Formula; Symmetry; Functional; Atomization energy per atom [eV/atom]
Cs₂SrCu(NO₂)₆; Fmmm; ML-DFT-r2SCAN; 4.07
YZn3As3; R-3; ML-r2SCAN+rVV10; 3.34
La₂RhMo; Amm2; ML-DFT-r2SCAN; 5.05
K₂TaPdAs₂; P4̄m2; ML-r2SCAN+rVV10; 3.96
NiSnGe2; I-42d; ML-r2SCAN+rVV10; 4.11
Ba₄V₂O₄(Se₂O₅)(SeO₃)₄; Fdd2; ML-DFT-r2SCAN; 4.79
Ru₂Rh₅Ni₂; P1̄; ML-DFT-r2SCAN; 5.40
Y₅Ti₆In₃FeAu₆; P4/mbm; ML-DFT-r2SCAN; 4.44
Co₅In; P6₃/mmc; ML-DFT-r2SCAN; 4.17
Mg₈Y₆OF₃₂; R3̄; ML-DFT-r2SCAN; 5.60
Y3PdAu; Pmc21; ML-DFT-r2SCAN; 4.73
La₆FeCuSeO₉; R32; ML-DFT-r2SCAN; 6.31
YLaPa₂O₈; P4̄2m; ML-DFT-r2SCAN; 7.59
CuIn₂AlO₅; P6̄m2; ML-DFT-r2SCAN; 4.94
Ta2Os6N; Fm-3m; ML-DFT-r2SCAN; 7.89
BaSrZn₂; P6₃mc; ML-r2SCAN+rVV10; 1.98